Values estimated by a neural network for real and hypothetical materials (not calculations).

We ran ML-r2SCAN+U on a neutral O vacancy in Ni2GaGeO6 in R3 (O-rich) and found that its energy of formation is 2.74 eV. When a neutral S vacancy in Be2SiS4 in I-4 (S-rich) is calculated with ML-DFT-r2SCAN, the energy of formation is 3.39 eV. When the point defect v_O^{0} in calcium hafnium vanadium oxide Ca3HfV12O32 in C2/m, #12 (O-rich) is calculated with ML-r2SCAN+U, the energy of formation is 3.03 eV. When the point defect V_S^{0} in La4N2Se2S in Cmc21, #36 (S-rich) is calculated with ML-DFT-r2SCAN, the energy of formation is 4.95 eV. We ran ML-r2SCAN+rVV10 on the point defect V_O^{0} in PdGeO3 in Pmma, #51 (O-rich) and found that its energy of formation is 3.16 eV. We ran ML-DFT-r2SCAN on the point defect V_Zr^{0} in zirconium(IV) nitride in I-43d, #220 (Zr-rich) and found that its energy of formation is 8.49 eV. We ran ML-DFT-r2SCAN on a neutral Ir vacancy in SrIr2 in Fd-3m (Ir-rich) and found that its energy of formation is 1.21 eV. We ran ML-DFT-r2SCAN on a neutral Sn vacancy in Nb10Sn3Ge3 in Pm (Sn-rich) and found that its energy of formation is 2.83 eV. When the point defect V_B^{0} in InBO2Te in Cmc21, #36 (B-rich) is calculated with ML-DFT-r2SCAN, the energy of formation is 7.02 eV. We ran ML-DFT-r2SCAN on the point defect V_La^{0} in lanthanum sesquicarbide in I-43d, #220 (La-rich) and found that its energy of formation is 2.47 eV. When the point defect V_Se^{0} in Ca2Cu4GeSe7 in P-421m, #113 (Se-rich) is calculated with ML-r2SCAN+rVV10, the energy of formation is 1.54 eV. We ran ML-DFT-r2SCAN on the point defect V_Al^{0} in intermetallic Ba9Tm5Al2Ag3 in R3, #146 (Al-rich) and found that its energy of formation is 1.34 eV.